Output of a DFT surrogate for materials that may not exist:

Formula & Symmetry & Functional & Result \\
\hline
Rb2YNdSe4 & Ima2 & ML-r2SCAN+rVV10 & heat of formation -2.00 eV per atom \\
FeCo$_{14}$Ta & P4/mmm & ML-r2SCAN & estimated electronic band gap 0.00 eV \\